Estimates, from a fitted model

# ML-estimated forbidden gap [electron-volts]; ML-estimated thermal conductivity κ [W/m·K]; ML-estimated shear modulus G [GPa]; ML-estimated bulk modulus B [GPa]; ML-estimated volume per atom [Å³]
Li0.98K0.02SbSe2: 0.70, 1.14, 15.4, 30.1, 23.6
Ag₂BeGeS₄: 2.89, 0.83, 24.6, 72, 19.56
In₆GeSe₁₀: 1.61, 0.95, 15.4, 34.1, 27.4
Hf₃Ge₃S₇: 1.08, 6.8, 30.3, 55, 21.0
Te₀.₈₅S₀.₁₅O₃: 3.03, 9.1, 66, 73, 12.34
CuGa₀.₁₂In₀.₈₈Te₂: 1.03, 3.33, 20.1, 43.2, 29.2
Sn₂Hg₃Rb₂Te₈: 1.06, 0.352, 9.2, 16.0, 36.2
Sn₂Sr₆N₆O: 1.52, 2.43, 44.5, 83, 18.19
CaVF₀.₁N₀.₉O₂: 2.04, 2.79, 45.4, 83, 13.12
TeCl₂ (tellurium(II) chloride): 2.32, 1.22, 8.3, 14.9, 29.7
LaAsS₄: 2.58, 1.56, 18.2, 41.8, 24.6
KBa₄Er₃O₉: 4.73, 1.18, 45.6, 90, 17.86
Li₄MgGe₂Se₆ [C2, No. 5]: 2.47, 1.11, 19.1, 38.1, 21.3
Sb₃.₈₅Cu₁₀Hg₂Bi₀.₁₅S₁₃: 1.27, 0.61, 20.0, 49.2, 20.1
Bi0.6Sb1.4Se2.73S0.27: 0.98, 0.57, 15.4, 33.7, 27.0
Rb₂Pb₀.₉₁In₀.₁I₅.₉: 1.66, 0.316, 5.2, 11.3, 44.4
Cs2NaBiI6: 1.85, 0.273, 7.1, 12.7, 45.4
CoOP₀.₀₃₂As₀.₀₀₈: 2.88, 7.0, 66, 177, 9.76
AgVK₂O₄: 2.84, 1.00, 13.0, 39.3, 17.16
YbBa₂SbSe₅: 1.41, 0.61, 20.9, 45.1, 29.6
C0.5Ge0.5O2: 6.06, 7.7, 23.0, 31.7, 12.71
Ag₁.₈₄Ni₀.₁₆O: 1.37, 1.43, 17.2, 94, 15.26
CsInS3: 2.62, 0.79, 10.3, 19.7, 29.9
LuAgTe2: 1.20, 0.95, 21.4, 45.4, 28.7
CoLa₃BSe₇: 1.37, 1.00, 25.0, 57, 24.0
Hg0.08Cd0.92S: 2.14, 4.33, 17.4, 60, 25.1
RbH3C2S3: 3.87, 1.34, 5.6, 10.7, 17.89
NiVY₂O₆: 1.19, 2.62, 74, 171, 11.17
Na₃P₀.₈₅Ta₀.₁₅S₄: 3.22, 1.03, 10.3, 25.6, 22.0
Sm2GeS5: 2.34, 1.37, 32.1, 68, 21.9
CdAl₄Se₇: 3.18, 1.40, 20.6, 41.8, 25.0
Ho₀.₀₁Tm₀.₉₉H₂ClO₂: 6.12, 1.92, 33.8, 67, 11.61